Every entry in this file is a machine-learned estimate of what the listed functional would return, not a calculated or measured result. Some random noise has been added.

For Sn on the Ga site next to Br on the O site in beta-Ga$_{2}$O$_{3}$, the complex binding energy (positive means attraction) for neutral defects at the surrogate HSE level of theory is about -0.2 eV.
Within surrogate HSE, the binding energy (positive if they attract) (between neutral defects) for the Feᵢ–Moᵢ pair in ceria (CeO₂) comes to 0.85 eV.
Within the surrogate HSE approximation, the binding energy Eb for neutral pair from neutral constituents (energy cost of separating the pair) for the C–Mn complex (C_O–Mn_i) in tetragonal SrTiO3 takes the value 4.47 eV.
In surrogate HSE, the binding energy of the complex (neutral pair from neutral constituents, energy released on pairing) associated with the N-S pair (N(i)–S(O)) in A-La2O3 is 0.18 eV.
The value we adopt for the surrogate HSE Eb (neutral pair from neutral constituents, energy cost of separating the pair) of C on the Al site paired with Ge on the Al site (CAl–GeAl) in θ-aluminum oxide is 0.7 eV.
With the surrogate HSE functional, the binding energy of the complex for neutral pair from neutral constituents (isolated defects minus complex) for Si substituting for O next to Ta substituting for Hf in monoclinic hafnium(IV) oxide works out to 1.9 eV.
If you need the E_bind (neutral pair from neutral constituents, isolated defects minus complex) for a W–As defect pair (W_Ga–As_Ga) in IGZO (No. 10, long-range-ordered alloy), surrogate HSE gives about 0.4 eV.
Going by surrogate HSE, the E_bind (energy released on pairing) for neutral defects for Cl on O's site next to interstitial Au in anatase TiO2 (I41/amd) should be 2.0 eV.
The surrogate HSE number for the E_bind (energy released on pairing) for neutral pair from neutral constituents of Pt on Zn's site next to S on O's site in InGaZnO4 (P2/m, an ordered alloy) is -0.1 eV.
Evaluating the E_bind (isolated defects minus complex) for neutral defects for Mn on Al's site next to Sc on Al's site in theta-Al2O3 (C2/m) with surrogate HSE gives 0.6 eV.
Surrogate HSE neutral-pair binding energy (positive when the pair is more stable than its separate neutral parts) for ML MoS₂ with a single B adatom sitting right next to one Al atom adsorbed on the sheet: 1.4 eV.
For reference, the surrogate HSE binding energy (positive if they attract) (between neutral defects) for the P_F-Sb_Ca complex in CaF2 (Fm-3m) is about 4.6 eV.
Using surrogate HSE, we find that the pair binding energy (neutral pair from neutral constituents, positive if bound) for the Au-Sc pair (Au_i–Sc_i) in cubic scandium sesquioxide (No. 206) is about 3.0 eV.
The binding energy E$_{b}$ (neutral defects, isolated defects minus complex) for the S–Nb complex ($\mathrm{S_{N}}$–$\mathrm{Nb_{B}}$) in hexagonal BN, according to surrogate HSE, is about 2.3 eV.
